Machine-learning estimates, not calculations

formula, theory, remark, result
YSi (001) on a Sc2S3 (001) substrate, ML-estimated r2SCAN+rVV10, this method failed a lab check: work of separation, work of separation per unit area 1.5 J m-2
P4/mmm FeNi(101) on Immm LiC(101), ML-estimated r2SCAN+rVV10, this method failed a lab check: work of separation, work of separation per unit area 1.88 J m-2
monoclinic MoO2 (100) on a PtGe (001) substrate, ML-estimated r2SCAN+rVV10, -, work of separation per unit area 1.14 J m-2
Ce(001) on HfSi(111) (FeB structure), ML-estimated r2SCAN+rVV10, "this method has passed no lab check, and failed one on pairs that react", interface separation energy 2.68 J m-2
Ni3Sn4 (001) on a CaZn2As2 (0001) substrate, ML-estimated r2SCAN+rVV10, this method failed a lab check: work of separation, work of separation per unit area 1.06 J m-2
P6/mmm LaGa2(10-12) on Pm-3m NbO(100), ML-estimated r2SCAN+rVV10, -, work of separation per unit area 2.62 J m-2
cubic ZrO2 (110) on a NaMgF3 (010) substrate, ML-estimated r2SCAN+rVV10, -, work of separation per unit area 1.26 J m-2
LaSb (100) on a Na3Sb (0001) substrate, ML-estimated r2SCAN+rVV10, this method failed a lab check: work of separation, work of separation per unit area 0.5 J m-2
SrHg (110) on an InOF (100) substrate, ML-estimated r2SCAN+rVV10, this method failed a lab check: work of separation, work of separation per unit area 2.7 J m-2
InS (010) on an AgScSe2 (0001) substrate, ML-estimated r2SCAN+rVV10, -, work of separation per unit area 0.77 J m-2
CuSe2 (001) on a TaNi2 (001) substrate, ML-estimated r2SCAN+rVV10, -, work of separation per unit area 3.18 J m-2
Ho (0001) on a Ti2GaC (0001) substrate, ML-estimated r2SCAN+rVV10, -, work of separation per unit area 3.27 J m-2
Fd-3m Ge(100) on R-3m RbNdS2(10-11), ML-estimated r2SCAN+rVV10, -, work of separation per unit area 0.74 J m-2
YbIn (110) on a SrSi6N8 (010) substrate, ML-estimated r2SCAN+rVV10, this method failed a lab check: work of separation, work of separation per unit area 1.69 J m-2
CuAl2 (101) on a CrB (010) substrate, ML-estimated r2SCAN+rVV10, -, work of separation per unit area 4.16 J m-2
LaZn5 (0001) on a CdTe (111)A substrate, ML-estimated r2SCAN+rVV10, this method failed a lab check: work of separation, work of separation per unit area 1.21 J m-2
interface between V (110) and Li3PO4 (110), ML-estimated r2SCAN+rVV10, this method failed a lab check: a work of adhesion's change between two substrates, interface separation energy 0.8 J m-2
I4/mmm Bi2O2Te(101) on F-43m AlAs(111)A, ML-estimated r2SCAN+rVV10, -, work of separation per unit area 1.43 J m-2
ThNi2 (10-11) on a Nb6C5 (110) substrate, ML-estimated r2SCAN+rVV10, -, work of separation per unit area 3.47 J m-2
P4/mmm TiAl(110) on Pm-3m Ti3AlC(110), ML-estimated r2SCAN+rVV10, -, work of separation per unit area 3.66 J m-2
NiSb (0001) on an InTaO4 (110) substrate, ML-estimated r2SCAN+rVV10, this method failed a lab check: work of separation, work of separation per unit area 1.73 J m-2
Nb3Te4 (10-10) on a tetragonal ZrO2 (100) substrate, ML-estimated r2SCAN+rVV10, this method failed a lab check: work of separation, work of separation per unit area 1.54 J m-2
Ta3N5 (001) on a Ga2Te5 (101) substrate, ML-estimated r2SCAN+rVV10, -, work of separation per unit area 0.6 J m-2
TiH2 (101) on an YbIn (100) substrate, ML-estimated r2SCAN+rVV10, -, work of separation per unit area 1.77 J m-2